Task: estimate the ML model of a learned potential result for Ge43S31Si15As11 glass.
Answer: mass density ρ_m 3.54 g/cm³

Task: estimate the ML model of a learned potential result for Si0.68Al0.32O0.96N0.59 glass.
Answer: mass density ρ_m 2.73 g/cm³

Q: What does an ML model of a learned potential give for SiO2-TiO2-Y2O3 glass (molar ratio 41.4:40.2:18.3)?
A: The mass density ρ_m is 3.89 g/cm³.

Q: What does an ML model of a learned potential give for Y2O3-SiO2-SrO glass (molar ratio 31.6:52.6:15.8)?
A: The mass density ρ_m is 4.10 g/cm³.

Task: estimate the ML model of a learned potential result for amorphous Al44La35Si21 oxide.
Answer: mass density ρ_m 4.18 g/cm³

Task: estimate the ML model of a learned potential result for Ti0.54Ga0.46O1.33N0.29 glass.
Answer: mass density ρ_m 4.49 g/cm³

Q: What does an ML model of a learned potential give for S50Ge28As22 glass?
A: The mass density ρ_m is 3.26 g/cm³.

Task: estimate the ML model of a learned potential result for Te62Ge21Sb17 glass.
Answer: mass density ρ_m 5.74 g/cm³

Q: What does an ML model of a learned potential give for amorphous Ge72Sc28 oxide?
A: The mass density ρ_m is 3.58 g/cm³.

Task: estimate the ML model of a learned potential result for amorphous As25Si19Se56.
Answer: mass density ρ_m 3.54 g/cm³

Task: estimate the ML model of a learned potential result for amorphous Sb23Ga19Ge13Se28S17.
Answer: mass density ρ_m 4.80 g/cm³

Q: What does an ML model of a learned potential give for amorphous Al56Si33La11 oxide?
A: The mass density ρ_m is 3.11 g/cm³.

Task: estimate the ML model of a learned potential result for Si0.51Y0.49O0.97N0.52 glass.
Answer: mass density ρ_m 4.11 g/cm³

Q: What does an ML model of a learned potential give for amorphous V74Mg17Al9 oxide?
A: The mass density ρ_m is 3.92 g/cm³.

Task: estimate the ML model of a learned potential result for S84As16 glass.
Answer: mass density ρ_m 2.35 g/cm³

Task: estimate the ML model of a learned potential result for amorphous Ge58S32Te10.
Answer: mass density ρ_m 4.19 g/cm³